Neural-network predictions for real and hypothetical materials (not simulated directly).

When K(110) on IrO2(110) (rutile structure) is calculated with ML-r²SCAN+rVV10 (remark: this method failed a lab check), the work of separation is 2.14 J/m².
When amorphous Sn67Hf23Al10 oxide is calculated with ML-r²SCAN with HSE06's shift (remark: a learned potential made the glass; this method failed a lab check), the estimated Tauc gap is 3.03 eV.
We ran ML-r2SCAN on Na2Y7NbRh2 intermetallic (#115) and found that its plasma frequency is 1.95 eV.
We ran ML-r²SCAN+rVV10 on the cobalt aluminide (110)/rutile-type magnesium fluoride (110) interface (remark: this method failed a lab check) and found that its work of separation is 0.53 J/m².
We ran ML-r2SCAN on amorphous Ta86Sr14 oxide (remark: a learned potential made the glass) and found that its static dielectric constant is 18.2.
When SrCaGaGeN (#11) is calculated with ML-r2SCAN (remark: without LO-TO splitting), the top optical phonon is 634 cm⁻¹.
When amorphous SiO2/HfO2 with an oxide layer of 75% Sn and 25% Nb is calculated with ML-r2SCAN (remark: a learned potential made the glass; this method failed a lab check; the HfO2 is largely crystalline), the threshold shift is -0.092 V.
We ran ML-r2SCAN on the (121) Tb4HgPdPtS4 surface (#84) (remark: 4f levels left out) and found that its ionization potential is 4.23 eV.
When amorphous As25Al2Se62S11 is calculated with ML-r²SCAN with HSE06's shift (remark: a learned potential made the glass; this method failed a lab check), the estimated Tauc gap is 1.58 eV.
When amorphous SiO2/HfO2 with an oxide layer of 75% Cs and 25% Be is calculated with ML-r2SCAN (remark: a learned potential made the glass; this method failed a lab check; the HfO2 is largely crystalline), the threshold shift is -1.914 V.
When a vanadium(100) contact to single-layer WSSe (Se side down) is calculated with ML-r²SCAN+rVV10, the unrelaxed work of separation is 1.71 J/m².
We ran ML-r2SCAN on a (10-11) slab of YZr5Al3 intermetallic (#193) and found that its surface energy is 1.74 J/m².
When the (11-2) surface of LiGdHg7Cd7Se8S8 (Cm) is calculated with ML-r²SCAN+rVV10, the surface energy is 0.45 J/m².
When bct indium(001)/tetragonal bismuth oxyselenide (103) is calculated with ML-r²SCAN+rVV10 with HSE06 band edges (remark: this method failed a lab check), the electron barrier is -0.57 eV.
When a tetragonal copper gallium diselenide (103)/cubic gallium nitride (110) stack is calculated with ML-r²SCAN+rVV10 with HSE06 band edges, the valence offset (film less substrate) is 1.41 eV.
When manganese titanium gallium oxide (Mn2TiGaO) (#68) is calculated with ML-r2SCAN, the estimated band gap is 0.00 eV.
We ran ML-r2SCAN on Co5Cu2La intermetallic (#55) and found that its energy of formation is 0.06 eV per atom.
We ran ML-r²SCAN with HSE06 band edges on NiB on In2AsP(001) (remark: this method failed a lab check) and found that its electron barrier is -0.02 eV.
When lanthanum magnesium palladium antimonide (La2MgPd4Sb3) (#115) is calculated with ML-r2SCAN, the energy of formation is -0.97 eV per atom.
When ZrSe3 (P21/m) is calculated with ML-r2SCAN, the electronic permittivity by r2SCAN is 9.4.
We ran ML-r2SCAN on Gd3BeCrS7 (P63) (at 300 K) and found that its isotopically pure lattice thermal conductivity is 2.37 W/(m K).
When a-(MgO)0.41(Al2O3)0.179(SiO2)0.308(La2O3)0.103 is calculated with ML-r2SCAN (remark: a learned potential made the glass), the formation energy is -3.13 eV/atom.
When a (001) slab of barium titanium oxide (Ba3Ti2O6) (#139) is calculated with ML-r²SCAN+rVV10, the surface energy is 0.50 J/m².
We ran ML-r2SCAN on a (0001) slab of zinc iron nitride (Zn2Fe3N3) (#194) and found that its surface energy is 1.04 J/m².